{"formula": "YPaO4", "sg": "I41/amd", "xc": "ML-DFT-r2SCAN", "ΘD from the first moment of the phonon DOS [K]": 624}
{"formula": "BaGa2B2MoO9", "sg": "C2/m", "xc": "ML-DFT-r2SCAN", "ΘD from the first moment of the phonon DOS [K]": 903}
{"formula": "NaP2MnSe4", "sg": "I-42m", "xc": "ML-DFT-r2SCAN", "ΘD from the first moment of the phonon DOS [K]": 328}
{"formula": "SrCaV4Zn2Ni2O16", "sg": "P3m1", "xc": "ML-r2SCAN+U", "ΘD from the first moment of the phonon DOS [K]": 718}
{"formula": "Mg2MnGe2O8", "sg": "Cmce", "xc": "ML-r2SCAN+U", "ΘD from the first moment of the phonon DOS [K]": 808}
{"formula": "Y3Ni4Si4", "sg": "Immm", "xc": "ML-DFT-r2SCAN", "ΘD from the first moment of the phonon DOS [K]": 404}
{"formula": "Ca11As4Se5", "sg": "Pban", "xc": "ML-r2SCAN+rVV10", "ΘD from the first moment of the phonon DOS [K]": 293}
{"formula": "Ba2Fe(AlO3)2", "sg": "P3c1", "xc": "ML-r2SCAN+U", "ΘD from the first moment of the phonon DOS [K]": 666}
{"formula": "FeSnNbO6", "sg": "P42nm", "xc": "ML-r2SCAN+U", "ΘD from the first moment of the phonon DOS [K]": 716}
{"formula": "Cu3O4", "sg": "I41/amd", "xc": "ML-r2SCAN+U", "ΘD from the first moment of the phonon DOS [K]": 709}
{"formula": "Fe(IO3)3", "sg": "P63", "xc": "ML-DFT-r2SCAN", "ΘD from the first moment of the phonon DOS [K]": 663}
{"formula": "InYTe3", "sg": "Cmcm", "xc": "ML-r2SCAN+rVV10", "ΘD from the first moment of the phonon DOS [K]": 191}
{"formula": "FrTe2Ir4N2O18", "sg": "R-3m", "xc": "ML-DFT-r2SCAN", "ΘD from the first moment of the phonon DOS [K]": 829}
{"formula": "Rb2NaPaS4", "sg": "P2/m", "xc": "ML-r2SCAN+rVV10", "ΘD from the first moment of the phonon DOS [K]": 300}
{"formula": "Rb2CuRhBr6", "sg": "Fm-3m", "xc": "ML-DFT-r2SCAN", "ΘD from the first moment of the phonon DOS [K]": 189}
{"formula": "Ba3Zr3Zn2Sb2Br18F10", "sg": "P21/c", "xc": "ML-DFT-r2SCAN", "ΘD from the first moment of the phonon DOS [K]": 292}
{"formula": "FeRuIrGa", "sg": "F-43m", "xc": "ML-DFT-r2SCAN", "ΘD from the first moment of the phonon DOS [K]": 346}
{"formula": "CaCl2", "sg": "Pbca", "xc": "ML-DFT-r2SCAN", "ΘD from the first moment of the phonon DOS [K]": 302}
{"formula": "AlIn2Co3Te2S4", "sg": "P-4", "xc": "ML-DFT-r2SCAN", "ΘD from the first moment of the phonon DOS [K]": 361}
{"formula": "Mg3Ti2Al18", "sg": "Fd-3m", "xc": "ML-DFT-r2SCAN", "ΘD from the first moment of the phonon DOS [K]": 449}
{"formula": "Ca9In3O2", "sg": "C2/m", "xc": "ML-DFT-r2SCAN", "ΘD from the first moment of the phonon DOS [K]": 313}
{"formula": "NiThO", "sg": "P4/mmm", "xc": "ML-DFT-r2SCAN", "ΘD from the first moment of the phonon DOS [K]": 389}
{"formula": "Mn2P2Se6", "sg": "R-3", "xc": "ML-r2SCAN+rVV10", "ΘD from the first moment of the phonon DOS [K]": 358}
{"formula": "Ta4Nb2Co3Pd6O24", "sg": "Cmce", "xc": "ML-r2SCAN+U", "ΘD from the first moment of the phonon DOS [K]": 674}